Estimated by a model fitted to DFT

Q: What does ML-estimated r2SCAN+rVV10 give for TaO2(100) [P4_2/mnm] on Pd(110) [Fm-3m]?
A: The W_sep is 2.2 J/m2.

Task: estimate the ML-estimated r2SCAN+rVV10 result for Ni2Si(001) [Pnma] on FeP2(001) [Pnnm] (remark: this method failed a lab check: work of separation).
Answer: W_sep 3.64 J/m2

Q: What does ML-estimated r2SCAN+rVV10 give for Li(110) [Im-3m] on HfB12(111) [Fm-3m]?
A: The W_sep is 3.57 J/m2.

Q: What does ML-estimated r2SCAN+rVV10 give for Pm-3n Cr3Si(100) on P6/mmm LaZn5(0001)?
A: The W_sep is 3.62 J/m2.